melt-quenched amorphous Ga–Ge–Se (7 at.% Ga, 16 at.% Ge and 77 at.% Se) by ML-r2SCAN with HSE06's shift (remark: a learned potential made the glass; this method failed a lab check) -> estimated E_g (Tauc) 1.60 eV